Compound, Method, Remark, Result
NiSi2(111)/ML antimonene junction, ML-r2SCAN+rVV10 with HSE06 band edges, this method failed a lab check, electron barrier 0.89 eV
Hg in Al at 400 K, ML-r2SCAN, -, free energy of segregation to grain boundaries -0.46 eV
melt-quenched amorphous Zr0.59Ge0.41O2, ML-r2SCAN+rVV10, a learned potential made the glass, Young's modulus 106 GPa
melt-quenched amorphous Al0.2Ta0.13Si0.3C0.37 (ρ = 3.048 g/cm³), ML-r2SCAN+rVV10, a learned potential made the glass, Young's modulus 275 GPa